Estimated by a model fitted to DFT

At the ML-r²SCAN+rVV10 level, Y(0001) on top of ZnO(10−10) (wurtzite structure) (remark: this method failed a lab check: a work of adhesion's change between two substrates) shows an interfacial cleavage energy of 2.42 J/m².

At the ML-r²SCAN+rVV10 level, the PdAs<sub>2</sub>(100) (Pa-3)/PtGe<sub>2</sub>(110) (Pnnm) interface shows a work of separation (WoS) of 1.45 J/m².

According to ML-r²SCAN+rVV10, the HgIn(10-14) (R-3m)/ZnSiN<sub>2</sub>(100) (Pna2<sub>1</sub>) interface (remark: this method failed a lab check: work of separation) has a work of separation (WoS) of 1.4 J/m².

At the ML-r²SCAN+rVV10 level, P6/mmm ZrB2(10-11) on R-3m CdCN2(01-12) (remark: this method failed a lab check: work of separation) shows a work of separation (WoS) of 1.56 J/m².

At the ML-r²SCAN+rVV10 level, R-3m Bi2Te2Se(0001) on P-3m1 BaMg2P2(0001) shows a work of separation (WoS) of 0.55 J/m².

According to ML-r²SCAN+rVV10, Sr(111) on top of BeO(10−10) (wurtzite structure) (remark: this method failed a lab check: a work of adhesion's change between two substrates) has an interfacial cleavage energy of 0.51 J/m².

At the ML-r²SCAN+rVV10 level, the TaRu(101) (P4/mmm)/Au(110) (Fm-3m) interface shows a work of separation (WoS) of 3.34 J/m².

According to ML-r²SCAN+rVV10, the Ti<sub>3</sub>Se<sub>4</sub>(10-10) (P6<sub>3</sub>/m)/FeNi<sub>3</sub>(100) (Pm-3m) interface has a work of separation (WoS) of 2.12 J/m².

At the ML-r²SCAN+rVV10 level, Pmmn TaNi3(100) on Pm-3n Nb3Au(110) shows a work of separation (WoS) of 4.51 J/m².

According to ML-r²SCAN+rVV10, the Cu(100) (Fm-3m)/CuBS<sub>2</sub>(103) (I-42d) interface (remark: this method failed a lab check: work of separation) has a work of separation (WoS) of 1.4 J/m².

At the ML-r²SCAN+rVV10 level, the NbFeSb(100) (F-43m)/BiOF(001) (P4/nmm) interface shows a work of separation (WoS) of 0.94 J/m².

At the ML-r²SCAN+rVV10 level, R-3m Bi3Se4(0001) on F-43m GaP(111)B (remark: this method failed a lab check: work of separation) shows a work of separation (WoS) of 0.54 J/m².